Estimated by a model fitted to DFT

## NbB₂ (101̄1)/Hf₂Si (101) junction
estimated r2SCAN+rVV10 results
work of separation per unit area: 3.1 J/m²

## Ga₄GeO₈ (201̄)/MgGeO₃ (110) junction
estimated r2SCAN+rVV10 results
work of separation per unit area: 0.74 J/m²

## ScB₁₂ (110)/V₈N (110) junction
estimated r2SCAN+rVV10 results
work of separation per unit area: 5.73 J/m²

## Cmcm LaRh(010) on Fm-3m Pb(111)
estimated r2SCAN+rVV10 results
work of separation per unit area: 1.49 J/m²

## YSi (001)/PdGe (101) junction
estimated r2SCAN+rVV10 results
work of separation per unit area: 2.12 J/m²

## LaZn (110)/Li₂Te (110) junction
estimated r2SCAN+rVV10 results
remark: this method failed a lab check: work of separation
work of separation per unit area: 0.78 J/m²

## Sr₂Ru₃O₁₀ (101̄)/PtP₂ (100) junction
estimated r2SCAN+rVV10 results
remark: this method failed a lab check: work of separation
work of separation per unit area: 2.68 J/m²

## Pd (111)/LaYO₃ (100) junction
estimated r2SCAN+rVV10 results
remark: this method failed a lab check: work of separation
work of separation per unit area: 1.63 J/m²

## TiC (100)/Dy (101̄0) junction
estimated r2SCAN+rVV10 results
work of separation per unit area: 2.56 J/m²

## ScPtSb (110)/RuAl₂ (111) junction
estimated r2SCAN+rVV10 results
work of separation per unit area: 2.06 J/m²

## P63/mmc PtSn(10-10) on Pnma TaVO5(100)
estimated r2SCAN+rVV10 results
remark: this method failed a lab check: work of separation
work of separation per unit area: 0.47 J/m²

## Y₃Ge₄ (001)/Ga₂Se₃ (010) junction
estimated r2SCAN+rVV10 results
remark: this method failed a lab check: work of separation
work of separation per unit area: 1.63 J/m²

## K₂PtS₂ (011)/CaAgP (101̄0) junction
estimated r2SCAN+rVV10 results
work of separation per unit area: 0.65 J/m²

## MnGa (001)/VIr₃ (111) junction
estimated r2SCAN+rVV10 results
work of separation per unit area: 4.85 J/m²

## P63/mmc Ta2GaC(0001) on Pbcm PbO(100)
estimated r2SCAN+rVV10 results
remark: this method failed a lab check: work of separation
work of separation per unit area: 1.18 J/m²

## VB (010)/V₂AlC (0001) junction
estimated r2SCAN+rVV10 results
work of separation per unit area: 6.14 J/m²